Estimates for ideal, clean interfaces

fcc Th (100)/tetragonal CuAl2 (110) interface
functional: ML-estimated r2SCAN+rVV10
work of separation: 2.58 J/m²

Ti-ended Ti2SC (0001) with a Sb (0001) overlayer
functional: ML-estimated r2SCAN+rVV10
remark: this method has passed no lab check, and failed one on pairs that react
work of separation: 2.32 J/m²

CsCl-type LiTl (100)/cubic TmAu (100) interface
functional: ML-estimated r2SCAN+rVV10
work of separation: 2.25 J/m²

tetragonal Nb3B2 (100)/tetragonal YSi2 (103) interface
functional: ML-estimated r2SCAN+rVV10
work of separation: 3.33 J/m²

orthorhombic Nb2B3 (010)/cubic LaZn (110) interface
functional: ML-estimated r2SCAN+rVV10
work of separation: 3.14 J/m²

monoclinic CuAl (10-1)/orthorhombic RuSb2 (010) interface
functional: ML-estimated r2SCAN+rVV10
remark: this method failed a lab check: work of separation
work of separation: 1.61 J/m²

hexagonal Nb3Se4 (10-10)/cubic KMgF3 (110) interface
functional: ML-estimated r2SCAN+rVV10
remark: this method failed a lab check: work of separation
work of separation: 0.71 J/m²

cubic Ge (111)/hexagonal MoSe2 (0001) interface
functional: ML-estimated r2SCAN+rVV10
work of separation: 0.45 J/m²

orthorhombic Nb2C (100)/M-LiTa3O8 (110) interface
functional: ML-estimated r2SCAN+rVV10
remark: this method failed a lab check: work of separation
work of separation: 1.71 J/m²

rhombohedral Sr2NI (11-20)/orthorhombic Au2O3 (100) interface
functional: ML-estimated r2SCAN+rVV10
work of separation: 2.3 J/m²

F-43m LiZnP(110) on P63/mmc TlInS2(10-12)
functional: ML-estimated r2SCAN+rVV10
work of separation: 0.78 J/m²

orthorhombic TlAgTe (001)/trigonal MgI2 (0001) interface
functional: ML-estimated r2SCAN+rVV10
work of separation: 0.18 J/m²